Properties predicted by machine learning for materials that may not exist (not calculations).

compound & space group & theory & Young's modulus [GPa] \\
\hline
Fr$_2$RaSr$_5$Mn$_2$Bi$_2$Sb$_4$ & Pna2$_1$ & ML-r2SCAN+rVV10 & 40.7 \\